ML estimates for real and hypothetical materials (not first-principles results)

| Compound | Space group | Case | Method | Remark | Result |
|---|---|---|---|---|---|
| H-terminated diamond (111)–RuGa interface | - | - | ML-r2SCAN with HSE06 band edges | this method failed a lab check | n-type barrier height 4.80 eV |
| a-Si-Zr-Ge-O (cation ratio Si:Zr:Ge = 56:35:9) | - | - | ML-r2SCAN+rVV10 | a learned potential made the glass | elastic modulus (E) 74 GPa |
| Ba3HfSn12O16 | Pm | - | ML-r2SCAN | - | ε∞ 6.00 |
| MgCr₂B₆ | Immm | - | ML-r2SCAN | - | heat of formation -0.23 eV/atom |
| Ba₅(BO₃)₃Br | C222₁ | - | ML-r2SCAN | - | ε∞ 3.12 |
| Y2H4S | C2/m | - | ML-r2SCAN, quasi-harmonic to first order | - | direction-averaged linear expansion coefficient αL(300 K) computed with the r2SCAN functional 11.8 ×10⁻⁶ K⁻¹ |
| Pt3S8 | R-3 | (10-11) surface | ML-RPBE | - | ΔE_ads(OH) at the RPBE level 0.60 eV |
| CoCrS₃ | P2₁/m | - | ML-r2SCAN | - | hole effective mass mp* 1.40 mₑ |
| (001)-oriented Cu₃Ga surface | P4/nmm | - | ML-r2SCAN | - | ΔE_NH₃* (r2SCAN) -0.59 eV |
| crystalline Pt₃HfC₄ gate electrode on a-ZrO₂ | - | - | ML-r2SCAN | a learned potential made the glass; this method failed a lab check | effective metal work function 4.32 eV |
| LaInO₃ (100) (orthorhombic perovskite type) with a Cu (111) overlayer | - | - | ML-r2SCAN+rVV10 | this method failed a lab check | work of separation W_sep 1.37 J/m2 |
| interface of InAsP (62.5% P) with In₀.₂₅Al₀.₁₈₇₅Ga₀.₅₆₂₅As₀.₁₂₅Sb₀.₈₇₅ (substrate: GaSb(001)) | - | - | ML-HSE06 + SOC | this method failed a lab check | valence band discontinuity ΔEv (positive if higher in InAs₀.₃₇₅P₀.₆₂₅) -0.64 eV |
| (101̄0)-oriented MgPd₃Te₄ surface | P3̄m1 | - | ML-r2SCAN | - | work function φ 4.97 eV |
| beta-HfB₂O₅ | - | - | ML-r2SCAN, quasi-harmonic to first order | - | direction-averaged linear expansion coefficient αL(300 K) computed with the r2SCAN functional 4.2 ×10⁻⁶ K⁻¹ |
| Rb₂KMn₃F₁₂ | C2/c | - | ML-r2SCAN+U | - | hole effective mass mp* 4.9 mₑ |
| Pm-3m TmMg(110) on Fm-3m Cu(110), fit 3 | - | - | ML-r2SCAN+rVV10 | this method failed a lab check | work of separation W_sep 3.00 J/m2 |